GaInRaGeSe₆ (space group P3)
functional: an ML model of an optimally tuned hybrid with spin-orbit coupling
predicted electronic band gap: 2.67 eV

rhombohedral rhodium trifluoride (101̄4) covered by orthorhombic scandium(III) sulfide (001)
functional: ML-r2SCAN+rVV10 with HSE06 band edges
barrier height for holes going from Sc₂S₃ to RhF₃: 1.02 eV

RhCr₅Si₃O₁₅ (space group P1̄)
functional: ML-HSE06 with spin-orbit coupling where it matters, over all directions
effective mass of electrons: 4.1 m₀

Sc4TaPdZn2 (space group R-3m)
functional: ML-r²SCAN
predicted electronic band gap: 0.00 eV

Ni₂SrAs₂ (space group I4/mmm)
functional: ML-r²SCAN
remark: without LO-TO splitting
top zone-centre optical mode: 235 cm^-1

a-In₀.₄₁W₀.₂₁Ga₀.₂Zn₀.₁₈O₁.₇₂₅
functional: ML-r2SCAN+rVV10
remark: a learned potential made the glass
material density: 6.43 g/cm^3

Sn₃In₂Ca₃₅ (space group P3̄1m)
functional: ML-r2SCAN+rVV10
predicted electronic band gap: 0.00 eV

a-In₀.₇₂Ga₀.₁₉Zn₀.₀₉O₁.₄₆
functional: ML-r2SCAN+rVV10
remark: a learned potential made the glass
material density: 6.53 g/cm^3

P-3m1 PdTe2(0001) on R-3m KLaS2(0001)
functional: ML-r2SCAN+rVV10 with HSE06 band edges
remark: this method failed a lab check
Schottky barrier Φn: 3.11 eV

BaB2Te2S6 (space group P-1)
functional: ML-r2SCAN+rVV10
modulus of rigidity (G): 8.3 GPa

In₇CuNa₆Se₁₄ (space group R3)
functional: ML-GW (G0W0@r2SCAN)
predicted electronic band gap: 1.64 eV

ordered In₀.₅Ga₀.₅N (space group I4̄2d), H at an interstitial site
functional: ML-r2SCAN with HSE06 band edges
remark: further charges may be stable
(1+/0) donor level above the valence band: 1.49 eV

FeZnSe₂ (space group P4̄2m), 300 K
functional: ML-r²SCAN
isotopically pure lattice thermal conductivity: 13.7 W/m-K

InScSr₂Se₄ (space group P2/m)
functional: ML-r2SCAN+rVV10
modulus of rigidity (G): 29.6 GPa

NaAu3Mg2Cd2Bi4 (space group P-42m)
functional: ML-r2SCAN+rVV10
enthalpy of formation: -0.21 eV per atom

AlAs₁₋ₓSbₓ (x = 0.1875)/zinc selenide heterojunction on a (001) GaAs substrate
functional: ML-HSE06 + spin-orbit coupling
remark: this method failed a lab check
barrier height for holes going from AlAs₀.₈₁₂₅Sb₀.₁₈₇₅ to ZnSe: 0.88 eV

P63mc GaN(11-20) on Ia-3 Gd2O3(110)
functional: ML-r2SCAN+rVV10 with HSE06 band edges
remark: 4f levels left out
barrier height for holes going from GaN to Gd₂O₃: 1.17 eV

IrCaSr₂ (010) (space group Pnma)
functional: ML-r²SCAN
surface energy γ: 0.53 J m-2

AlGa₂Dy (110) (space group Cmcm)
functional: ML-r²SCAN
surface energy γ: 1.09 J m-2

Al₂Y₄Sr₇P₁₀ (space group I422), pair of Al_P and P_Al antisite defects, charge: 0
functional: ML-r²SCAN
total energy change on exchanging the positions of two nearby atoms: 2.11 eV

Zn₃Ti₃C (space group Fd3̄m), migration of the Zn vacancy, path: the easiest
functional: ML-r2SCAN on a learned potential's paths
migration energy: 0.67 eV

Sb2Pr2Si15 (space group R-3m), (02-21) surface
functional: ML-r²SCAN
surface energy γ: 1.01 J m-2

β-Ga₂O₃(001) contacted by titanium aluminide
functional: ML-r2SCAN with HSE06 band edges
remark: this method failed a lab check
Schottky barrier Φn: -0.12 eV

MgCs₂Br₄ (space group Pnma)
functional: ML-DD-RSH-CAM with spin-orbit coupling
predicted electronic band gap: 7.47 eV